Estimated by a model fitted to DFT

SiO2 (100) (P43212) on a TlAgTe (001) (Pnma) substrate was studied in surrogate r²SCAN+rVV10, where its work of separation equals 1.93 J/m².

Within surrogate r²SCAN+rVV10, the Tl (0001)–W5Si3-type W5Si3 (101) interface (remark: this method has passed no lab check, and failed one on pairs that react) is found to have a work of separation of 1.7 J/m².

Within surrogate r²SCAN+rVV10, the Ca (001)–Ga2O3 (11−20) (corundum type) interface (remark: this method failed a lab check: a work of adhesion's change between two substrates) is found to have a work of separation of 2.45 J/m².

Sr(111) on La2SiO5(100) (X1 oxyorthosilicate structure) was studied in surrogate r²SCAN+rVV10 (remark: this method failed a lab check: a work of adhesion's change between two substrates), where its work of separation equals 0.76 J/m².